Wherever a method is named below, the value is a machine-learned estimate of what it would give, not a calculation or measurement. Some random noise has been added.

With surrogate r2SCAN+rVV10, the relaxed work of separation (impurity left on the energetically preferred surface) for the Au (111)/TiN (001) boundary decorated with chlorine at an areal density of 10.1 nm^-2 (remark: this method has passed no lab check, and failed one on pairs that react) is 0.60 J m⁻².
Applied to a pair made of a Br atom occupying an O lattice site and an Au atom occupying a Zr lattice site (Br_O–Au_Zr) in zircon-type ZrSiO4, surrogate hybrid DFT (HSE06) gives the binding energy E_b (energy released on pairing) for neutral defects as about 5.1 eV.
Result for a monovacancy with two N and two P substituted in its first shell in germanium (Ge), surrogate hybrid DFT (HSE06) level, overall cluster binding energy (all species neutral, positive when more stable than the fully separated parts): about 6.59 eV.
Surrogate r2SCAN+rVV10 predicts the work of separation after relaxation for a film of Al (111) on β-silicon nitride-structured Si3N4 (10-10) with oxygen at a coverage of 0.71 ML at the interface (remark: this method failed its lab check) to be about 3.51 J m⁻².
Here the segregation energy (best interface site versus semiconductor bulk, negative values favour pile-up) for W on SiGe (110) with a substitutional carbon atom at the interface (remark: an idealized interface) is given by surrogate DFT (r2SCAN) as -1.1 eV.
For the interstitial binding energy (relative to the existing neutral cluster and a distant neutral interstitial, positive if bound) of the palladium interstitial attached to the vacancy-centred Se2V cluster in diamond-cubic Ge (Fd-3m), surrogate hybrid DFT (HSE06) yields 2.52 eV.
In the case of the Zr–Sc complex (Zr_Mg–Sc_Mg) in MgO, the Eb (neutral defects, isolated defects minus complex) from surrogate hybrid DFT (HSE06) is about 0.73 eV.
